Compound & Symmetry & System & Functional & Lattice thermal conductivity κ$_{pure}$ of isotopically pure material [W m-1 K-1] \\
\hline
Tl2Zn2Si2O7 & Ama2 & at 300 K & ML-r2SCAN & 0.86 \\
Y$_{3}$AuO$_{6}$ & R$\bar{3}$ & at a temperature of 300 K & ML-r2SCAN & 8.9 \\
LaGaTe$_{2}$ & R$\bar{3}$m & at a temperature of 300 K & ML-r²SCAN+rVV10 & 1.10 \\
BaU2O4(PO4)2 & P21/c & at 300 K & ML-r2SCAN & 1.18 \\